Estimates from a network trained on simulations for materials that may not exist

At the ML-DFT (r2SCAN) level, N<sub>2</sub>Ta<sub>3</sub> in P321 shows a ΔH<sub>f</sub> of -1.11 eV/atom.